ML estimates for real and hypothetical materials (not first-principles results)

* CaBiCuS$_{3}$ (P2$_{1}$/m, No. 11), (10$\bar{1}$) slab, from the bulk band edges: ML-r²SCAN+rVV10 ionization potential 3.73 eV
* K$_{3}$NbO$_{4}$ (I$\bar{4}$3m, No. 217), (110) slab, from the bulk band edges: ML-HSE06 ionization potential 4.65 eV
* MgFeSnO$_{4}$ (Imma, No. 74), (140) slab, from the bulk band edges: ML-HSE06 ionization potential 5.07 eV
* Na3Li3Al2In4Te12 (R3), (02-21) surface, from the bulk band edges: ML-HSE06 ionization potential 5.90 eV
* calcium azide (P2$_{1}$/m, No. 11), (101) slab, from the bulk band edges: ML-HSE06 ionization potential 7.27 eV
* V2O3 (P-1), (011) surface, from the bulk band edges: ML-HSE06 ionization potential 5.29 eV
* Mg$_{6}$ZnCdTe$_{4}$S$_{4}$ (P$\bar{1}$, No. 2), (12$\bar{1}$) slab, from the bulk band edges: ML-r²SCAN+rVV10 ionization potential 5.94 eV
* barium tungstate (I4$_{1}$/amd, No. 141), (100) slab, from the bulk band edges: ML-HSE06 ionization potential 8.37 eV
* rubidium metavanadate (Pnma, No. 62), (121) slab, from the bulk band edges: ML-HSE06 ionization potential 8.35 eV
* HgMgTeSe (Cc, No. 9), (010) slab, from the bulk band edges: ML-r²SCAN+rVV10 ionization potential 5.75 eV
* K$_{3}$OsNb$_{2}$O$_{9}$ (Cm, No. 8), (112) slab, from the bulk band edges: ML-r²SCAN ionization potential 5.09 eV
* Ca$_{6}$O$_{4}$(BO$_{3}$)(ClO$_{3}$) (Pmmn, No. 59), (010) slab, from the bulk band edges: ML-HSE06 ionization potential 5.95 eV
* RbTiO(NO$_{3}$)$_{3}$ (P2$_{1}$/c, No. 14), (11$\bar{1}$) slab, from the bulk band edges: ML-HSE06 ionization potential 8.68 eV
* KYbSiS$_{4}$ (P2$_{1}$, No. 4), (100) slab, from the bulk band edges: ML-HSE06 ionization potential 5.75 eV
* C6H12O4S (P21), (010) surface, from the bulk band edges: ML-HSE06 ionization potential 6.55 eV
* magnesium germanium nitride (I$\bar{4}$2d, No. 122), (110) slab, from the bulk band edges: ML-r²SCAN ionization potential 5.86 eV